Estimates, from a fitted model

# ML-estimated elastic constant C44 [GPa]; ML-estimated coefficient of thermal conductivity [W/(cm K)]; ML-estimated formation enthalpy [eV/atom]; ML-estimated bulk modulus B [GPa]
Pr3Co29Si4Te10 = 60, 0.0322, -0.35, 117
CaCrNi = 30.9, 0.086, -0.02, 71
CrCoIr = 197, 0.333, -0.07, 245
Cu2.9492P0.9088Be0.1136Mg0.0284 = 43.3, 0.148, -0.12, 124
CdGaAgSe3 = 16.7, 0.0073, -0.58, 53
TmBr3 = 6.6, 0.0131, -2.16, 17.3
Cu0.81I0.19 = 26.7, 0.294, -0.07, 68
Rb2Li2PbS3O11 = 23.5, 0.0102, -1.88, 35.0